At the ML-r²SCAN, against HSE06's band edges level, Li_Al in Y4Al4O11 (space group P1) shows an energy separation between the deepest defect level and the nearest band edge of 0.70 eV. According to ML-r²SCAN, against HSE06's band edges, S_i in Mg2GeSiH4 (space group P21) has an energy separation between the deepest defect level and the nearest band edge of 0.63 eV. According to ML-r²SCAN+rVV10, against HSE06's band edges, Nb_Zn in CdZn2Se3 (space group Cc) has an energy separation between the deepest defect level and the nearest band edge of 0.71 eV. According to ML-r²SCAN+rVV10, against HSE06's band edges, H_i in Sc7InSn9Sb8As12 (space group F-43m) has an energy separation between the deepest defect level and the nearest band edge of 0.212 eV. According to ML-r²SCAN, against HSE06's band edges, interstitial Zn in B8SbP7 (space group F-43m) has an energy separation between the deepest defect level and the nearest band edge of 0.55 eV. At the ML-r²SCAN, against HSE06's band edges level, Al on Ti's site in NdAgTi2O6 (space group Pmc21) (remark: 4f levels left out) shows an energy separation between the deepest defect level and the nearest band edge of 0.63 eV. According to ML-r²SCAN, against HSE06's band edges, Ni_Si in MgCdSi2P4 (space group I-4) has an energy separation between the deepest defect level and the nearest band edge of 0.90 eV. At the ML-r²SCAN+rVV10, against HSE06's band edges level, Pb_P in P2O5 (phosphorus pentoxide) (space group C2/m) shows an energy separation between the deepest defect level and the nearest band edge of 2.60 eV.